# Output of a DFT surrogate for real and hypothetical materials (not first-principles results)

Task: estimate the ML-DFT-r2SCAN result for CK4O14TaVW [P-1].
Answer: bulk modulus 34 GPa

Q: What does ML-DFT-r2SCAN give for the In_W–W_In double antisite in In18Sb3Sc3W4 [P31c] (charge: 0)?
A: The swap energy ΔE_swap for two nearby atoms is 1.9 eV.

Q: What does ML-DFT-r2SCAN give for CaNiPd2Tl2 [P2_1/c]?
A: The bulk modulus is 79 GPa.

Q: What does ML-DFT-r2SCAN give for HfB2 on top of AlGaSb2(001)?
A: The interfacial energy is 2.1 J/m2.